Formula	Symmetry	System	Functional	Result
SrCd3Br8	R-3m	at 300 K	ML-r2SCAN+rVV10	isotopically pure lattice thermal conductivity 1.06 W/(m K)
As1 Cu1 Na1 O4	Imma	at 300 kelvin	ML-r²SCAN	isotopically pure lattice thermal conductivity 4.4 W/(m K)
Cd2 P3 Sb1 Sn2	C2	-	ML-r2SCAN+rVV10	mean lattice thermal conductivity with one isotope of each element at 300 K by the Boltzmann equation in r2SCAN 8.5 W/(m K)
Mo3 S6 Te2 W1	P-6m2	at 300 kelvin	ML-r2SCAN+rVV10	isotopically pure lattice thermal conductivity 60 W/(m K)
Ca1 Hg1 Se1 Te1	R3m	-	ML-r2SCAN+rVV10	mean lattice thermal conductivity with one isotope of each element at 300 K by the Boltzmann equation in r2SCAN 0.83 W/(m K)
F2 N2 Si1 Sr2	P-3m1	at 300 kelvin	ML-r²SCAN	isotopically pure lattice thermal conductivity 5.6 W/(m K)
RbTaTeO6	P2/c	at 300 K	ML-r2SCAN+U	isotopically pure lattice thermal conductivity 2.55 W/(m K)
FeAsO4	Cmcm	at 300 K	ML-r²SCAN	isotopically pure lattice thermal conductivity 9.0 W/(m K)
Cs4CdSr3Sb3AsO12	P3	-	ML-r²SCAN	mean lattice thermal conductivity with one isotope of each element at 300 K by the Boltzmann equation in r2SCAN 0.86 W/(m K)
Ag1 S2 Y1	P3m1	at 300 kelvin	ML-r2SCAN+rVV10	isotopically pure lattice thermal conductivity 1.23 W/(m K)
Cd1 Mg1 Nb1 O6 Y1	C2/c	at 300 kelvin	ML-r²SCAN	isotopically pure lattice thermal conductivity 3.3 W/(m K)
Bi2 Ni1 O14 P4	P-1	at 300 kelvin	ML-r²SCAN	isotopically pure lattice thermal conductivity 2.01 W/(m K)